Surrogate-model predictions for real and hypothetical materials:

At the ML-r²SCAN level, ScPdAs (space group Pnma) shows a plasma frequency of 0.56 eV. According to ML-r2SCAN with HSE06's shift, amorphous Ga<sub>0.42</sub>Se<sub>0.42</sub>Sb<sub>0.16</sub> (remark: a learned potential made the glass; this method failed a lab check) has a predicted optical band gap (Tauc) of 0.99 eV. At the ML-G0W0 with spin-orbit coupling level, YTiTaO6 (space group Pna21) shows a predicted band gap of 5.13 eV. According to ML-r²SCAN, La<sub>6</sub>CrGe (space group P-4) has a predicted band gap of 0.00 eV. According to ML-HSE, LaY<sub>3</sub>(BO<sub>3</sub>)<sub>4</sub> (space group R32) has a predicted band gap of 6.68 eV. According to ML-r2SCAN+rVV10 with HSE06 band edges, trigonal Sm<sub>2</sub>O<sub>2</sub>S (0001) covered by monoclinic As<sub>2</sub>Te<sub>3</sub> (100) (remark: 4f levels left out) has a VBO (As<sub>2</sub>Te<sub>3</sub> relative to Sm<sub>2</sub>O<sub>2</sub>S) of 0.84 eV. At the ML-r2SCAN+rVV10 level, (C<sub>12</sub>H<sub>14</sub>N<sub>2</sub>)I<sub>2</sub> (space group P-1) shows a predicted band gap of 2.44 eV. According to ML-r²SCAN, Li2ZnGeS4 (space group Pmn21) has an electronic part of the relative permittivity (ε<sub>el</sub>) of 4.59. According to ML-r²SCAN, LaIr<sub>2</sub> in contact with InP (110) has an interface energy E<sub>int</sub> of 0.00 J/m². According to ML-r2SCAN+rVV10, amorphous Ba<sub>0.65</sub>Y<sub>0.16</sub>B<sub>0.11</sub>La<sub>0.08</sub>O<sub>1.18</sub> (remark: a learned potential made the glass) has a ρ of 5.32 g cm⁻³. According to ML-r²SCAN, NaGaS<sub>2</sub> (space group Pna2<sub>1</sub>) (300 K) has an isotopically pure lattice thermal conductivity of 2.69 W/m-K. At the ML-r²SCAN level, Nb<sub>7</sub>Ge<sub>2</sub>(10-12) (space group P-3m1) shows a surface energy σ of 2.14 J/m². According to ML-r2SCAN+rVV10, the PdBi<sub>2</sub>/ML MoS<sub>2</sub> contact has an unrelaxed work of separation W<sub>sep</sub> of 0.37 J/m². According to ML-r2SCAN+rVV10, orthorhombic LaFeO<sub>3</sub> (100) on a cubic Ba<sub>2</sub>MgWO<sub>6</sub> (100) substrate (remark: this method failed a lab check) has a work of separation per unit area of 1.83 J/m². At the ML-r2SCAN+rVV10 level, cubic ThN (100) on a tetragonal BaO<sub>2</sub> (001) substrate (remark: this method failed a lab check) shows a work of separation per unit area of 5.07 J/m². At the ML-r²SCAN level, CeNa<sub>2</sub>NpO<sub>2</sub>S<sub>2</sub> (space group R3m) shows a m<sub>e</sub>* of 1.73 m_0.